These calculated values have been blurred a little, so none is exact

approximate HSE06 gives Al on Hf's site in HfZrO4 [Pc] (an ordered alloy) (remark: the host may rearrange around Al_Hf(+1)) a transition level ε(+/0) measured from the VBM of 0.58 eV.
approximate HSE06 predicts that the magnesium-magnesium pair (MgAl–MgAl) in aluminum nitride (AlN) has a transition level ε(+/0) measured from the VBM of -0.05 eV.